Calculated results with some random noise added

Crystal	Symmetry	System	Theory	Remark	Binding energy associated with Al_Ga(0) + C_O(+4) → Al_Ga–C_O(+4) [eV]
β-Ga2O3	C2/m	substitutional carbon on the oxygen sublattice beside an Al_Ga substitution	approximate HSE06	Al_Ga–C_O(+4) has rearranged away from the named sites	-0.51